Surrogate-model predictions

Crystal; Symmetry; Case; Theory; Result
wurtzite GaN; P63mc; Be_i-H_i pair; ML-predicted HSE06; energy released by the reaction Be_i(+2) + H_i(-1) → Be_i–H_i(+1) 2.06 eV
crystalline InGaZnO4, with Ga and Zn ordered in rows; -; Sb on In's site next to interstitial N; estimated HSE06; binding energy associated with Sb_In(+2) + N_i(+2) → Sb_In–N_i(+4) -1.61 eV